Properties predicted by machine learning for possibly hypothetical materials (not simulated directly)

Compound & Space group & Functional & Result \\
\hline
Rb2O2 (rubidium peroxide) & #187 & ML-HSE06, on the structure from r2SCAN & ion-clamped dielectric constant from the HSE06 hybrid functional 2.46 \\
KAlO2 (potassium aluminate) & #227 & ML-r2SCAN meta-GGA & r2SCAN high-frequency relative permittivity 2.51 \\
AgMg2BiO4 & #121 & ML-r2SCAN and r2SCAN+rVV10 & optical permittivity ε_opt 4.62 \\
CaThNb2O8 & I-4 & ML-HSE06 hybrid DFT & optical permittivity ε_opt 4.07 \\
Cs2Mg4SiF14 & #12 & ML-r2SCAN meta-GGA & optical permittivity ε_opt 1.97 \\
LiF & P63/mmc & ML-r2SCAN meta-GGA & r2SCAN high-frequency relative permittivity 1.95 \\
MgPd3O6 & Cmmm & ML-r2SCAN meta-GGA & optical permittivity ε_opt 12.5 \\
SrTi3O8 & #12 & ML-r2SCAN+U and HSE06 & optical permittivity ε_opt 4.15 \\
Li2HfIn2WO7 & P-1 & ML-HSE06 hybrid DFT & optical permittivity ε_opt 5.39 \\
CaVO3 & P21/m & ML-HSE06, on the structure from r2SCAN+U & ion-clamped dielectric constant from the HSE06 hybrid functional 3.77 \\
Eu4SCl6 & #186 & ML-r2SCAN+rVV10 and HSE06 & optical permittivity ε_opt 3.53 \\
In2MgPtO6 & P21/c & ML-HSE06 hybrid DFT & optical permittivity ε_opt 4.77 \\